Estimated by a model fitted to DFT

P-3m1 TiTe2(0001) on Pm-3m ScRh3(111); ML-r²SCAN+rVV10; work of separation 1.76 J/m²
Cu(001) bonded to Ta-terminated 211 MAX-type Ta2AlC(0001); ML-r²SCAN+rVV10 (remark: this method has passed no lab check, and failed one on pairs that react); work of separation 4.62 J/m²
zinc-blende AlSb(111)B/hexagonal Si3N4(10-10) interface; ML-r²SCAN+rVV10; work of separation 2.05 J/m²
hexagonal HfB2(0001)/orthorhombic PdGe(011) interface; ML-r²SCAN+rVV10; work of separation 3.72 J/m²
bcc Mo(110)/bcc Ta(111) interface; ML-r²SCAN+rVV10; work of separation 4.7 J/m²
tetragonal SnO2(110)/rhombohedral RbLaSe2(10-14) interface; ML-r²SCAN+rVV10; work of separation 0.82 J/m²
cubic LiZn(111)/α-SrTa2O6(101) interface; ML-r²SCAN+rVV10 (remark: this method failed a lab check: work of separation); work of separation 1.38 J/m²
TiAl(101) on C-ended WC(0001) (tungsten carbide structure); ML-r²SCAN+rVV10 (remark: this method has passed no lab check, and failed one on pairs that react); work of separation 7.76 J/m²